Within ML-r²SCAN+U, AgCo3NiO8 [C2/m] is found to have a ΔEf of -0.87 eV atom⁻¹.

GaPt2Si3 [P6_3/mcm] was studied in ML-r2SCAN meta-GGA, where its ΔEf equals -0.49 eV atom⁻¹.

Within ML-r2SCAN meta-GGA, O2SnTl2 [P2_12_12_1] is found to have a ΔEf of -0.98 eV atom⁻¹.

Within ML-r2SCAN meta-GGA, Ir6MnSc5 [Immm] is found to have a ΔEf of -1.00 eV atom⁻¹.

GeHf2Si3 [C222_1] was studied in ML-r2SCAN meta-GGA, where its ΔEf equals -0.50 eV atom⁻¹.

Fe3Ir3O24SZn10 [P1] was studied in ML-r2SCAN meta-GGA, where its ΔEf equals -1.34 eV atom⁻¹.

Within ML-r2SCAN meta-GGA, AlAs2Nb2Si [P-4m2] is found to have a ΔEf of -0.58 eV atom⁻¹.

Within ML-r2SCAN meta-GGA, LiZn3 [Pnma] is found to have a ΔEf of -0.14 eV atom⁻¹.

Within ML-r²SCAN+rVV10, C7H13CoN12 [P-1] is found to have a ΔEf of 0.02 eV atom⁻¹.

Au2Co2N3Ti3 [I4/mmm] was studied in ML-r2SCAN meta-GGA, where its ΔEf equals -0.99 eV atom⁻¹.

HgLi4S8Sn2Y [P-4] was studied in ML-r²SCAN+rVV10, where its ΔEf equals -1.13 eV atom⁻¹.

Within ML-r²SCAN+rVV10, MoNi2Ti20 [Cmmm] is found to have a ΔEf of -0.02 eV atom⁻¹.